Pd3Cu gate electrode on alumina; ML-r2SCAN meta-GGA (remark: a learned potential made the glass; this method failed a lab check); effective workfunction Φ_eff: 4.9 eV